{"formula": "(001) orthorhombic PaLiGeS4 surface", "sg": "Imma", "case": "from the bulk band edges", "xc": "ML-r2SCAN+rVV10", "ionization potential (IP) [eV]": 5.52}
{"formula": "(100) monoclinic Al4InKTe8 surface", "sg": "C2", "case": "from the bulk band edges", "xc": "ML-r2SCAN+rVV10", "ionization potential (IP) [eV]": 5.69}